# Approximate values from a learned model for possibly hypothetical materials (not first-principles results)

Task: estimate the ML-r2SCAN meta-GGA result for cubic AgNi<sub>3</sub> [No. 200].
Answer: spin polarisation at Fermi level -70 %